Estimates from a network trained on simulations for materials that may not exist (not first-principles results).

Formula & Space group & Case & Theory & Tunnelling percent of conductivity \\
\hline
ZnPtTeO$_6$ & C2/c & at 300 kelvin & ML-r²SCAN & 2.9 \\
LaBO$_2$Te & Cmc2$_1$ & at 300 kelvin & ML-r²SCAN & 3.8 \\
RaIF & P4/nmm & at 300 kelvin & ML-r2SCAN+rVV10 & 3.6 \\
ordered Ba$_{0.4}$Sr$_{0.6}$H$_2$ & C2/m & at 300 kelvin & ML-r²SCAN & 6.4 \\
Tl$_3$Y$_2$Br$_9$ & R-3c & at 300 kelvin & ML-r2SCAN+rVV10 & 47.0 \\
GaO$_2$ & Pnnm & at 300 kelvin & ML-r²SCAN & 2.8 \\
LiNd6O4(BO3)3F2 & C2/c & at 300 K & ML-r²SCAN & 33.9 \\
Cu$_3$Pa$_2$O$_8$ & P-1 & at 300 kelvin & ML-r²SCAN & 7.2 \\
ordered Hf$_{0.5}$Ti$_{0.5}$O$_3$ & Pm & at 300 kelvin & ML-r2SCAN+rVV10 & 7.6 \\
BaPtTeO$_6$ & P312 & at 300 kelvin & ML-r²SCAN & 1.6 \\
Fe$_3$ScO$_6$ & P2$_1$/m & at 300 kelvin & ML-r2SCAN+U & 12.1 \\
Na$_3$Cr$_2$Au$_3$O$_8$ & P3$_1$12 & at 300 kelvin & ML-r2SCAN+U & 5.3 \\
Fe$_3$GaO$_6$ & Pnma & at 300 kelvin & ML-r2SCAN+U & 10.2 \\
CsAu$_3$S$_2$ & P-3m1 & at 300 kelvin & ML-r2SCAN+rVV10 & 13.1 \\
ZnRhAlS$_4$ & Imma & at 300 kelvin & ML-r²SCAN & 1.4 \\
RbUO$_3$F & P2$_1$/m & at 300 kelvin & ML-r²SCAN & 21.0 \\
KWO(P$_2$O$_7$) & P2$_1$/c & at 300 kelvin & ML-r2SCAN+U & 44.6 \\
Ca$_2$MnO$_4$(TeO$_3$) & P2$_1$ & at 300 kelvin & ML-r²SCAN & 21.2 \\
BaCaMgAs$_2$ & Cmc2$_1$ & at 300 kelvin & ML-r2SCAN+rVV10 & 3.9 \\
Ba$_2$CuUS$_6$ & I4/m & at 300 kelvin & ML-r²SCAN & 24.4 \\
NaZn$_3$(GeO$_3$)$_4$ & P2$_1$2$_1$2$_1$ & at 300 kelvin & ML-r²SCAN & 23.8 \\
Li$_2$Ba$_2$UO$_2$S$_4$ & P-1 & at 300 kelvin & ML-r²SCAN & 11.9 \\
SrSbOsO$_6$ & P-31c & at 300 kelvin & ML-r²SCAN & 3.0 \\
Ba3Al(BO3)3 & R-3 & at 300 K & ML-r²SCAN & 9.8 \\